amorphous Ga62Cu38 oxide; ML-r²SCAN with HSE06's shift (remark: a learned potential made the glass; this method failed a lab check); estimated Tauc band gap: 3.3 eV
non-crystalline PHfPbON (17.2 at.% P, 10.1 at.% Hf, 8.6 at.% Pb, 48.7 at.% O and 15.4 at.% N); ML-r²SCAN with HSE06's shift (remark: a learned potential made the glass; this method failed a lab check); estimated Tauc band gap: 4.1 eV
amorphous La38Al33Nb25Si4 oxide; ML-r²SCAN with HSE06's shift (remark: a learned potential made the glass; this method failed a lab check); estimated Tauc band gap: 4.8 eV
non-crystalline Se-Sb-Zr-As (22 at.% Sb, 19 at.% Zr and 15 at.% As, balance Se); ML-r²SCAN with HSE06's shift (remark: a learned potential made the glass; this method failed a lab check); estimated Tauc band gap: 1.2 eV